A fitted model's guesses for materials that may not exist:

| Formula | Space group | System | Method | Remark | Result |
|---|---|---|---|---|---|
| amorphous Si47Sc27Sr20Ti6 oxynitride with 14% N | - | - | an ML model of a learned potential | - | specific mass 3.33 g/cm³ |
| cubic Al1 N1 | F-43m | substitutional Ti on the Al site | ML-r2SCAN with HSE06 band edges | further charges may be stable | donor level (+/0) above Ev 3.71 eV |